Estimated by a model fitted to DFT

Q: What does surrogate r²SCAN+rVV10 give for a CuGaSe2(101)/Ar(100) junction?
A: The ideal work of separation (W_sep) is 0.13 J m⁻².